According to ML-DFT-HSE06, Hg$_{3}$Cd$_{4}$O$_{7}$HCl [No. 14] has a predicted band gap of 2.1 eV.
At the ML-r2SCAN with HSE06 band edges level, a sodium vacancy defect in HgNa$_{2}$GeS$_{4}$ [No. 31] (Δμ at the growth limit of lowest defect ΔH$_{f}$) (remark: further charges may be stable) shows a formation energy with Fermi level in mid gap of 0.6 eV.
At the ML-r2SCAN+rVV10 level, the (001) face of yttrium platinum antimonide (YPtSb) [No. 120] shows an ionization potential of 3.9 eV.
According to ML-r2SCAN with HSE06 band edges, Yb/GaN(0001) (remark: this method failed a lab check) has an electron barrier of 0.8 eV.
According to ML-r2SCAN with HSE06 band edges, Mg on Al's site in Al2O3 [R-3c] (remark: further charges may be stable) has a transition level above valence band (0/-1) of 1.4 eV.
According to ML-DFT-HSE06, hydrogen at an interstitial site in W$_{2}$SeS$_{3}$ [No. 6] (remark: further charges may be stable) has a transition level above valence band (0/-1) of 1.3 eV.
At the ML-DFT-HSE06 level, amorphous Al54Sc46 oxynitride with 40% N (remark: a learned potential made the glass) shows a predicted gap with tail states of 3.8 eV.
At the ML-DFT-r2SCAN level, a neutral calcium vacancy defect in Sr-Bi-Ca compound SrBi$_{2}$Ca$_{6}$ [No. 162] (Ca-rich chemical potentials) shows a formation energy of 0.7 eV.
According to an ML model of the study of a defect (r2SCAN, against HSE06's band edges), a Hf-on-Sn substitution in Ba6ThTi3Sn3O20 [Pbcn, no. 60] (remark: further charges may be stable) has a defect's formation energy in mid-gap, under the growth that favours it of -0.1 eV.
At the ML-DFT-HSE06 level, Zr6CF14 [Cmce] shows a predicted band gap of 1.7 eV.
According to ML-DFT-HSE06, the (001) face of barium zinc nitride (Ba$_{2}$ZnN$_{2}$) [No. 61] (from the bulk band edges) has an ionization potential of 1.9 eV.
At the ML-r2SCAN+rVV10 level, Ni(001)/CaF$_{2}$(111) (remark: this method failed a lab check) shows a work of separation of 0.6 J/m².